Properties predicted by machine learning for known or invented materials

When Pt on Mg's site in La2MgPtO6 (P21/c) is calculated with ML-HSE06 hybrid DFT (remark: further charges may be stable), the (1+/0) donor level below the conduction band is 1.69 eV.

When the point defect Ga_{Zn} in zinc silicon diphosphide (I-42d, #122) is calculated with ML-HSE06 hybrid DFT (remark: further charges may be stable), the (1+/0) donor level below the conduction band is 0.05 eV.

When vanadium at the Te position in magnesium telluride (P63/mmc, #194) is calculated with ML-r2SCAN+rVV10 with HSE06 band edges (remark: further charges may be stable), the (1+/0) donor level below the conduction band is 0.90 eV.

We ran ML-r2SCAN+rVV10 with HSE06 band edges on Ca on Cd's site in MgCdSe2 (P-4m2) (remark: further charges may be stable) and found that its (1+/0) donor level below the conduction band is 2.63 eV.